Approximate values from a learned model

PtCoO2 on AlGaAs2(001)
functional: ML-r²SCAN with HSE06 band edges
remark: this method failed a lab check
Schottky barrier to the conduction band: 1.1 eV

Ir(001)/S-ended Ti2SC(0001)
functional: ML-r²SCAN+rVV10
remark: this method failed a lab check
interfacial work of separation: 2.8 J m⁻²

glassy Y0.56Hf0.39Sr0.05O1.02N0.44
functional: ML-r²SCAN+rVV10
remark: a learned potential made the glass
ΔEf: -3.1 eV/atom

ZnMoWF12 (space group No. 1)
functional: ML-r²SCAN+U
ΔEf: -2.7 eV/atom

Ca3Hf3WN8 (space group No. 166), (10-11)-oriented surface
functional: ML-r²SCAN
ionisation energy: 3.6 eV

Sr3CaMgSi2N6 (space group No. 9)
functional: ML-r²SCAN
bulk elastic modulus: 99 GPa

amorphous Ge24As18Si8Se37S13
functional: ML-r²SCAN+D3
remark: a learned potential made the glass
predicted bandgap without tail states: 1.6 eV

BaO2(001) on an YN(100) substrate
functional: ML-r²SCAN+rVV10 with HSE06 band edges
valence band discontinuity ΔEv (positive if higher in BaO2): -1.8 eV